Output of a DFT surrogate for known or invented materials (not simulated directly)

Calculations on Cu(001) on TiSi(110) (FeB structure) with ML-r2SCAN+rVV10 (remark: this method failed a lab check) yield a work of separation W_sep of 2.9 J/m^2.

Calculations on Pd(001) deposited on pseudobrookite-type Ta3N5(110) with ML-r2SCAN+rVV10 (remark: this method failed a lab check) yield a work of separation W_sep of 2.1 J/m^2.

With ML-r2SCAN+rVV10, we obtain for Co(0001) deposited on spinel-type MgAl2O4(001) (remark: this method failed a lab check) a work of separation W_sep of 0.9 J/m^2.

With ML-r2SCAN+rVV10, we obtain for Rh(111) deposited on N-terminated ε-Fe2N-type Ta2N(0001) (remark: this method failed a lab check) a work of separation W_sep of 2.7 J/m^2.